AgZr$_4$Sc$_5$ (#123), neutral Ag vacancy, at the Ag-rich extreme by ML-r²SCAN => formation enthalpy 1.46 eV
glassy Si$_{0.55}$Al$_{0.45}$O$_{1.18}$N$_{0.39}$ by ML-r2SCAN+rVV10 (remark: a learned potential made the glass) => mass per unit volume 2.82 g/cm3